amorphous Al–Hf–Ba–O (32.2 at.% Al, 5.5 at.% Hf, 1.6 at.% Ba and 60.8 at.% O) by ML-r2SCAN+rVV10 (remark: a learned potential made the glass) -> ΔE_form -3.3 eV atom⁻¹
amorphous Si50Co27W23 oxide by ML-r2SCAN+rVV10 (remark: a learned potential made the glass) -> ΔE_form -2.5 eV atom⁻¹
amorphous GeTeSe (atomic ratio Ge:Te:Se = 11:73:16) by ML-r2SCAN+rVV10 (remark: a learned potential made the glass) -> ΔE_form 0.1 eV atom⁻¹
amorphous Ti51Ta19Nb16Zr14 oxide by ML-r2SCAN+rVV10 (remark: a learned potential made the glass) -> ΔE_form -3.2 eV atom⁻¹
amorphous Zr–Al–La–Sr–O–N (26.6 at.% Zr, 7.9 at.% Al, 2.8 at.% La, 2.4 at.% Sr, 37.4 at.% O and 22.9 at.% N) by ML-r2SCAN+rVV10 (remark: a learned potential made the glass) -> ΔE_form -2.8 eV atom⁻¹
amorphous Ge–Al–Y–B–O (15.8 at.% Ge, 10.7 at.% Al, 7.7 at.% Y, 2.6 at.% B and 63.2 at.% O) by ML-r2SCAN+rVV10 (remark: a learned potential made the glass) -> ΔE_form -2.6 eV atom⁻¹
amorphous W54Zn23N23 by ML-r2SCAN (remark: a learned potential made the glass) -> ΔE_form 0.2 eV atom⁻¹
amorphous Ni51Hf17P17Ti15 by ML-r2SCAN (remark: a learned potential made the glass) -> ΔE_form -0.6 eV atom⁻¹
CoHfB glass (atomic ratio Co:Hf:B = 72:4:24) by ML-r2SCAN (remark: a learned potential made the glass) -> ΔE_form 0.0 eV atom⁻¹
amorphous Ti90Ga10 oxide by ML-r2SCAN+rVV10 (remark: a learned potential made the glass) -> ΔE_form -3.2 eV atom⁻¹
amorphous Ge–Mg–Hf–Zr–O (19.3 at.% Ge, 7.1 at.% Mg, 5.4 at.% Hf, 3.9 at.% Zr and 64.3 at.% O) by ML-r2SCAN+rVV10 (remark: a learned potential made the glass) -> ΔE_form -2.5 eV atom⁻¹
amorphous As17Ti8Te71S4 by ML-r2SCAN+rVV10 (remark: a learned potential made the glass) -> ΔE_form 0.0 eV atom⁻¹